Surrogate-model predictions

compound & functional & remark & work of separation [J/m²] \\
\hline
Ti$_3$InN(100) (Pm$\bar{3}$m)/TlI(001) (Cmcm) junction & ML-estimated r2SCAN+rVV10 & this method failed a lab check: work of separation & 1.01 \\
MnIr(110) (P4/mmm)/Mo$_3$Ge(111) (Pm$\bar{3}$n) junction & ML-estimated r2SCAN+rVV10 & - & 4.4 \\